Surrogate-model predictions

Crystal & Theory & Remark & W_sep [J/m2] \\
\hline
Fm-3m YB12(110) on Im-3m Cr(100) & ML-predicted r²SCAN+rVV10 & - & 5.3 \\
Cu15Si4(100)/NbAs(001) interface & ML-predicted r²SCAN+rVV10 & - & 3.9 \\
Li(110)/Sn(110) interface & ML-predicted r²SCAN+rVV10 & - & 1.6 \\
BaZrO3(110)/cubic HfO2(110) interface & ML-predicted r²SCAN+rVV10 & - & 2.5 \\
PdTe2(0001)/Cr(110) interface & ML-predicted r²SCAN+rVV10 & - & 2.3 \\
Pm-3m ScPt(110) on R-3m CsICl2(10-11) & ML-predicted r²SCAN+rVV10 & this method failed a lab check: work of separation & 2.1 \\
P63/mmc Hf2S(0001) on C2/m Ni3Sn4(001) & ML-predicted r²SCAN+rVV10 & - & 3.4 \\
RuAl(100)/RuP2(010) interface & ML-predicted r²SCAN+rVV10 & this method failed a lab check: work of separation & 4.5 \\
TaS3(10-1)/Mo3Ga(100) interface & ML-predicted r²SCAN+rVV10 & - & 2 \\
Pd3Sn(111)/Ir(100) interface & ML-predicted r²SCAN+rVV10 & - & 4.1 \\
Ni3Sn4(001)/FePt(001) interface & ML-predicted r²SCAN+rVV10 & - & 3.3 \\
UO3(110)/Ba3MgNb2O9(10-12) interface & ML-predicted r²SCAN+rVV10 & - & 1.9 \\
LaZn(110)/Sr4P2O(001) interface & ML-predicted r²SCAN+rVV10 & this method failed a lab check: work of separation & 1 \\
TiGa3(001)/CoPt(101) interface & ML-predicted r²SCAN+rVV10 & - & 4.2 \\
Ti6O(10-10)/PdSb2(111) interface & ML-predicted r²SCAN+rVV10 & - & 3.9 \\
Pbcn FeAl3Si2(001) on I41/amd WB(001) & ML-predicted r²SCAN+rVV10 & - & 3.2 \\